Estimates for ideal, clean interfaces

When cubic SrTl(111) with a hexagonal Tb(0001) overlayer is calculated with surrogate r2SCAN+rVV10, the work of separation is 1.98 J m⁻².
We ran surrogate r2SCAN+rVV10 on tetragonal CuAlS₂(101) with a cubic TiRu(110) overlayer (remark: this method failed a lab check: work of separation) and found that its work of separation is 2.16 J m⁻².
We ran surrogate r2SCAN+rVV10 on B3 AlSb(110) with a cubic ZrB₁₂(111) overlayer (remark: this method failed a lab check: work of separation) and found that its work of separation is 1.77 J m⁻².
When tetragonal TlInSe₂(211) with a rhombohedral Ga₂O₃(10-11) overlayer is calculated with surrogate r2SCAN+rVV10, the work of separation is 0.87 J m⁻².
We ran surrogate r2SCAN+rVV10 on cubic perovskite RbCaF₃(100) with an orthorhombic GeAsSe(001) overlayer and found that its work of separation is 0.27 J m⁻².
We ran surrogate r2SCAN+rVV10 on orthorhombic perovskite YScO₃(001) with a face-centered cubic Pt(100) overlayer (remark: this method failed a lab check: work of separation) and found that its work of separation is 1.98 J m⁻².
When P63/mmc Zn(10-10) on P-1 Mg2V2O7(010) is calculated with surrogate r2SCAN+rVV10 (remark: this method failed a lab check: work of separation), the work of separation is 0.47 J m⁻².
When monoclinic PbTi₃O₇(101) with a bct In(110) overlayer is calculated with surrogate r2SCAN+rVV10 (remark: this method failed a lab check: work of separation), the work of separation is 0.64 J m⁻².